Learned estimates of DFT results for possibly hypothetical materials.

| Formula | Space group | System | Theory | Remark | Result |
|---|---|---|---|---|---|
| amorphous SiO2–Al2O3–MgO (65 mol% SiO2, 22.7 mol% Al2O3, 12.3 mol% MgO) | - | - | an ML model of a learned potential | - | density 2.46 g/cm³ |
| Al0.875Ga0.125Sb/Al0.5Ga0.5As0.0625Sb0.9375 on InP(001) | - | - | ML-HSE06 with spin–orbit coupling | this method failed a lab check | hole barrier from the first layer into the second -0.12 eV |
| Cs2BiPaO6 | P-1, no. 2 | - | ML-r2SCAN | without LO-TO splitting | top optical phonon 709 cm⁻¹ |
| ZnF2 (zinc(II) fluoride) | Fd-3m, no. 227 | (311)-oriented surface | ML-r2SCAN+rVV10 | - | surface energy 0.67 J/m² |
| gallium nitride (0001) covered by TiNi2Ga | - | - | ML-r2SCAN with HSE06 band edges | this method failed a lab check | electron barrier 0.75 eV |
| Li2GeS3 | C2/c | (001) surface, from the bulk band edges | ML-r2SCAN | - | ionization potential 4.66 eV |
| Ba3Pd3Si | C2/m, no. 12 | - | ML-r2SCAN | - | plasma frequency 2.17 eV |
| Sr2Cu3AuGa4 | P-4m2, no. 115 | - | ML-r2SCAN | - | plasma frequency 5.32 eV |
| K2Li14Pb3O14 | Immm, no. 71 | - | ML-DD-RSH-CAM with spin-orbit coupling | - | estimated band gap 4.96 eV |
| WCo5 | P6322 | neutral Co vacancy, Co-rich | ML-r2SCAN | - | defect formation energy 1.65 eV |
| AgSeO3F | P2_1, no. 4 | F_O defect | ML-r2SCAN with HSE06 band edges | further charges may be stable | transition level above valence band (0/-1) 1.44 eV |
| Cu2NbGe(211) | P4/mmm, no. 123 | - | ML-r2SCAN+rVV10 | - | surface energy 2.11 J/m² |